Approximate values from a learned model for possibly hypothetical materials (not calculations).

Calculations on Cs₈As₂Te in Immm (300 K) with ML-r²SCAN+rVV10 yield a frequency ω at which the normalized cumulative κL reaches 50% of 22 cm⁻¹.

Calculations on FeNbO₂F₄ in C2 (300 K) with ML-r²SCAN+U yield a frequency ω at which the normalized cumulative κL reaches 50% of 70 cm⁻¹.

With ML-r²SCAN+U, we obtain for Mn₃Sc₂Ge₃S₁₂ in Ia3̄d (300 K) a frequency ω at which the normalized cumulative κL reaches 50% of 36 cm⁻¹.

Calculations on LaHfTaO₆ in P312 (300 K) with ML-r²SCAN yield a frequency ω at which the normalized cumulative κL reaches 50% of 55 cm⁻¹.